Estimated by a model fitted to DFT

* α-quartz SiO2, substitutional zinc on the silicon sublattice beside substitutional calcium on the silicon sublattice: ML-predicted HSE06 binding energy (positive if they attract) (Ca_Si(-1) + Zn_Si(-2) → Ca_Si–Zn_Si(-3)) -0.72 eV
* monoclinic HfO2, interstitial N atom next to an interstitial N atom: estimated HSE06 binding energy evaluated at the conduction band's bottom -1.05 eV